Estimated by a model fitted to DFT

D0a TaNi3(001) covered by fcc Pt(111) by estimated r2SCAN+rVV10 -> work of separation 4.76 J/m²
cubic Rb2O(111) covered by tetragonal Pr2O2Te(101) by estimated r2SCAN+rVV10 -> work of separation 0.93 J/m²
C15 LuIr2(110) covered by tetragonal ZrS(001) by estimated r2SCAN+rVV10 -> work of separation 2.59 J/m²
Fm-3m Co2MnSi(110) on C2/c Ba2ZnO3(001) by estimated r2SCAN+rVV10 (remark: this method failed a lab check: work of separation) -> work of separation 1.13 J/m²
R-3m RbLuO2(10-14) on P-3m1 HfSe2(0001) by estimated r2SCAN+rVV10 -> work of separation 0.48 J/m²
I-43m Pd16S7(110) on P42/nmc HgI2(001) by estimated r2SCAN+rVV10 (remark: this method failed a lab check: work of separation) -> work of separation 1.15 J/m²
tetragonal RbAlF4(001) covered by cubic YN(100) by estimated r2SCAN+rVV10 -> work of separation 0.24 J/m²
fcc Au(110) covered by tetragonal TaP(101) by estimated r2SCAN+rVV10 -> work of separation 2.68 J/m²
cubic BaF2(110) covered by monoclinic SrNb2O6(010) by estimated r2SCAN+rVV10 -> work of separation 0.67 J/m²
rhombohedral CaCN2(01-12) covered by cubic DyH2(110) by estimated r2SCAN+rVV10 (remark: this method failed a lab check: work of separation) -> work of separation 0.93 J/m²
tetragonal Ti2N(111) covered by trigonal NiTe2(0001) by estimated r2SCAN+rVV10 -> work of separation 2.52 J/m²
P63mc MoN(10-10) on I4/mmm Bi2O2Te(101) by estimated r2SCAN+rVV10 (remark: this method failed a lab check: work of separation) -> work of separation 1.53 J/m²
rhombohedral RbHoO2(10-11) covered by hexagonal YGa2(10-11) by estimated r2SCAN+rVV10 (remark: this method failed a lab check: work of separation) -> work of separation 0.87 J/m²
In(101) on BN(0001) (layered boron nitride structure) by estimated r2SCAN+rVV10 (remark: this method failed its lab check) -> work of separation 0.27 J/m²
orthorhombic Sr2Ta2O7(010) covered by cubic Si(110) by estimated r2SCAN+rVV10 -> work of separation 0.96 J/m²
hexagonal ScB2(11-20) covered by hexagonal Nb5N6(10-10) by estimated r2SCAN+rVV10 -> work of separation 3.85 J/m²
orthorhombic HfSi(001) covered by tetragonal Fe2B(001) by estimated r2SCAN+rVV10 -> work of separation 3.82 J/m²
hexagonal Mg(10-11) covered by hexagonal C(0001) by estimated r2SCAN+rVV10 -> work of separation 0.36 J/m²
Mg(0001) on NbSi2(11−21) (C40 type) by estimated r2SCAN+rVV10 (remark: this method has passed no lab check, and failed one on pairs that react) -> work of separation 2 J/m²
Cccm SrGa2Te4(110) on R-3m KYS2(0001) by estimated r2SCAN+rVV10 -> work of separation 0.38 J/m²
Pnma NiGe(001) on P4/mmm MnIr(112) by estimated r2SCAN+rVV10 -> work of separation 3.38 J/m²
stannite Cu2CdGeTe4(001) covered by bcc Mo(110) by estimated r2SCAN+rVV10 (remark: this method failed a lab check: work of separation) -> work of separation 2.55 J/m²
trirutile MgTa2O6(100) covered by cubic TiC(100) by estimated r2SCAN+rVV10 (remark: this method failed a lab check: work of separation) -> work of separation 1.3 J/m²
P63/mmc Zr(0001) on Fd-3m CoAl2O4(111) by estimated r2SCAN+rVV10 (remark: this method failed a lab check: work of separation) -> work of separation 2.58 J/m²